formula & space group & functional & bulk resistivity at room temperature [μΩ-cm] \\
\hline
monoclinic Rh$_4$Zn & C2/c, no. 15 & ML-DFT (r2SCAN) & 36.4 \\
tetragonal La$_6$Hf$_3$Ge$_3$N$_{10}$ & P4/mmm, no. 123 & ML-DFT-PBEsol & 40.3 \\
monoclinic Hf$_{15}$AgGe$_{16}$ & Cm, no. 8 & ML-DFT (r2SCAN) & 63 \\
rhombohedral Fe$_5$Sn$_3$B$_6$Pd$_{10}$ & R$\bar{3}$m, no. 166 & ML-DFT-PBEsol & 47 \\